Estimates, from a fitted model

Columns: ML-estimated band-gap energy [eV]; ML-estimated thermal conductivity [W/(m K)]; ML-estimated θ_D [K]
InGaZn1.5Ba0.5O5 is 3.12 5.4 402
Mg2Ge0.76Si0.24 is 0.70 3.89 496
Cs2CuBr2Cl2 is 1.91 0.67 122
CuNb2PS10 is 1.49 2.19 250
Ga1.66Sb0.34Se0.015 is 0.69 11.1 241
Ba0.009Sr0.291Ca0.3MoPb0.4O4 is 3.50 1.85 313
LaEuSe3 is 1.14 1.18 210
Rb2Ga3CuSe6 is 1.72 0.87 199
Na0.5Li1.5MoSO6 is 3.82 1.64 353
Rb2ScBiS3O13 is 4.13 1.32 314
KGdGeS4 is 3.29 1.30 225
Ga0.04B0.96 is 1.84 27.1 1142
Gd4Ti(TeO)4 is 0.19 1.55 231
Sr0.8Ba1.2HfCu3S5 is 1.82 0.67 279
Sr3Ho2H2O5 is 4.07 2.32 377
Pb0.12Cd0.88I2 is 2.96 0.499 120
Cr3O2F5 is 3.50 4.39 507
Sr2Nb0.2Co0.8O4 is 1.12 1.74 405
MgMo0.8W0.2O4 is 4.45 2.30 404
Rb4Mg(GeSe3)2 is 2.36 0.55 166
K2SnSO is 2.43 1.14 212
Hf0.06Zr0.94SiO4 is 7.06 11.0 708
Cs0.72Rb0.28SnI3 is 1.35 0.295 115
Lu2MnMoS6 is 0.95 2.09 283